CsNiPS<sub>4</sub> (P4<sub>2</sub>/mnm) by ML-r2SCAN+rVV10 shifted to the HSE06 gap → onset of direct absorption at 1 per μm 3.3 eV